These notes report only estimates from a machine-learned model of what the named methods would give, not calculations or measurements. Some random noise has been added.

In surrogate r2SCAN+rVV10, the relaxed interfacial work of separation associated with Mo (110) on N-terminated Ta2N (11-21) with 6.9e14 atoms/cm² of H where the two meet (remark: this method has passed no lab check, and failed one on pairs that react) is 2.81 J/m2.
In the case of a film of Ru (0001) on MoO2 (010) with Cl at 8.7 atoms per nm² at the interface (remark: not checked against measurements), the relaxed separation work (lower of the values for leaving the impurity on the film or on the substrate) from surrogate r2SCAN is 0.06 J/m2.
In the surrogate r2SCAN description of the Al (001)/C49-type TiSi2 (001) boundary decorated with 3.2 B atoms per square nanometre (remark: not checked against measurements), the relaxed separation work (lower of the values for leaving the impurity on the film or on the substrate) is 1.89 J/m2.
We report the surrogate r2SCAN relaxed work of separation (cost per unit area of detaching the film, with the impurity on the more favourable face) for an interface holding 2.3e14 atoms/cm² of O between Nb (110) and Zr-terminated CaZrO3 (010) (remark: not checked against measurements) as 1.8 J/m2.
Here the relaxed work of separation (cost per unit area of detaching the film, with the impurity on the more favourable face) for a layer of Ag (001) on a substrate of Ta-terminated Ta2AlC (0001) with 3.1 atoms/nm² of Al sandwiched between them (remark: this method has passed no lab check, and failed one on pairs that react) is given by surrogate r2SCAN+rVV10 as about 2.89 J/m2.
For Pd (111) on baddeleyite-type HfO2 (111) with 4.1e14 atoms/cm² of Mg between them (remark: this method failed a lab check: a work of adhesion's change between two substrates), we find the surrogate r2SCAN+rVV10 separation energy per unit area (after relaxation, impurity kept on the side that minimizes the energy) to be 1.21 J/m2.
Within surrogate r2SCAN+rVV10, the impurity-modified work of separation for an interface holding Cr at 1/4 monolayer coverage between Pd (111) and Mo2C (101) (remark: this method has passed no lab check, and failed one on pairs that react) comes to 4.2 J/m2.
